Estimated by a model fitted to DFT

When a TiSi2(001) [Fddd]/rhombohedral Pt2Te3(0001) stack is calculated with estimated r²SCAN+rVV10, the work of separation is 0.98 J/m².
We ran estimated r²SCAN+rVV10 on a tetragonal Ta4N5(100)/AlB2-type ThNi2(10-11) stack and found that its work of separation is 2.61 J/m².
We ran estimated r²SCAN+rVV10 on a bcc Na(100)/hexagonal Mg(10-10) stack and found that its work of separation is 0.72 J/m².
We ran estimated r²SCAN+rVV10 on Fm-3m ScSe(100) on Fd-3m NdMg2(100) and found that its work of separation is 1.21 J/m².
When a monoclinic HfSe3(001)/cubic GaP(110) stack is calculated with estimated r²SCAN+rVV10, the work of separation is 0.37 J/m².
We ran estimated r²SCAN+rVV10 on Pm-3m NiAl(111) on Fm-3m HfO2(110) (remark: this method failed a lab check: work of separation) and found that its work of separation is 2.17 J/m².
When a hexagonal Nb3S4(10-10)/monoclinic Pt3Si(10-1) stack is calculated with estimated r²SCAN+rVV10, the work of separation is 1.88 J/m².
We ran estimated r²SCAN+rVV10 on a cubic ThN(111)/monoclinic TaTe2(20-1) stack and found that its work of separation is 2.33 J/m².
When Al(001) on top of C-terminated Ti3AlC(001) (antiperovskite type) is calculated with estimated r²SCAN+rVV10 (remark: this method has passed no lab check, and failed one on pairs that react), the work of separation is 2.5 J/m².
When P42/mnm TaO2(100) on I4/mcm Nb5Ge3(110) is calculated with estimated r²SCAN+rVV10, the work of separation is 2.26 J/m².
We ran estimated r²SCAN+rVV10 on an orthorhombic Cu2GeTe3(010)/tetragonal Mo3B2(100) stack and found that its work of separation is 2.52 J/m².
When a cubic Xe(111)/hexagonal Al5C3N(0001) stack is calculated with estimated r²SCAN+rVV10, the work of separation is 0.22 J/m².
When a cubic MgTe2(100)/CaFe2O4-type SrIn2O4(001) stack is calculated with estimated r²SCAN+rVV10, the work of separation is 0.96 J/m².
When Pm-3n Nb3Te(100) on Fm-3m Cu(100) is calculated with estimated r²SCAN+rVV10, the work of separation is 3.01 J/m².
When a tetragonal V3B2(201)/perovskite YScO3(001) stack is calculated with estimated r²SCAN+rVV10 (remark: this method failed a lab check: work of separation), the work of separation is 2.8 J/m².
We ran estimated r²SCAN+rVV10 on a trigonal CaCd2P2(0001)/cubic Cs2PtCl6(111) stack and found that its work of separation is 0.56 J/m².
We ran estimated r²SCAN+rVV10 on R-3m Sb(0001) on Cmc21 WP2(111) and found that its work of separation is 0.94 J/m².
We ran estimated r²SCAN+rVV10 on P42/mnm RuO2(101) on P212121 Ag2GeO3(010) (remark: this method failed a lab check: work of separation) and found that its work of separation is 1.7 J/m².
We ran estimated r²SCAN+rVV10 on a cubic Sr3SnO(100)/cubic TiRu(111) stack and found that its work of separation is 2.51 J/m².
We ran estimated r²SCAN+rVV10 on Cu3Au(111) on NaF(001) (rock salt structure) (remark: this method failed a lab check: a work of adhesion's change between two substrates) and found that its work of separation is 0.4 J/m².
When a δ-NbN(100)/cubic CuCl(110) stack is calculated with estimated r²SCAN+rVV10 (remark: this method failed a lab check: work of separation), the work of separation is 1.01 J/m².
We ran estimated r²SCAN+rVV10 on a cubic HoTl(100)/orthorhombic NiSi(001) stack and found that its work of separation is 3.38 J/m².
When I4/mmm NbGa3(001) on Pm-3m TiRe(111) is calculated with estimated r²SCAN+rVV10, the work of separation is 4.32 J/m².
When Cmcm Zr3AlN(021) on P4/nmm HfSiS(001) is calculated with estimated r²SCAN+rVV10, the work of separation is 1.93 J/m².
When Fd-3m LaNi2(100) on Pnma TiSi(110) is calculated with estimated r²SCAN+rVV10, the work of separation is 3.08 J/m².
We ran estimated r²SCAN+rVV10 on P42/mnm MoO2(100) on P212121 GeF2(100) (remark: this method failed a lab check: work of separation) and found that its work of separation is 0.43 J/m².
We ran estimated r²SCAN+rVV10 on Pmmn Cu3Sn(001) on Fm-3m Ni(110) and found that its work of separation is 3.19 J/m².
When Pm-3m YAg(110) on P-4m2 AlInAs2(112) [zincblende (110)] is calculated with estimated r²SCAN+rVV10 (remark: this method failed a lab check: work of separation), the work of separation is 1.78 J/m².
When Ta(110) on top of KTaO3(110) (cubic perovskite type) is calculated with estimated r²SCAN+rVV10 (remark: this method failed a lab check: a work of adhesion's change between two substrates), the work of separation is 1.86 J/m².
When a monoclinic Nb2Se(001)/MAX-phase Ti2GaN(10-11) stack is calculated with estimated r²SCAN+rVV10, the work of separation is 1.64 J/m².
When a cubic LaH2(111)/hexagonal Zn(0001) stack is calculated with estimated r²SCAN+rVV10, the work of separation is 1.46 J/m².
We ran estimated r²SCAN+rVV10 on a δ-Ni2Si(101)/orthorhombic YGe(111) stack and found that its work of separation is 2.69 J/m².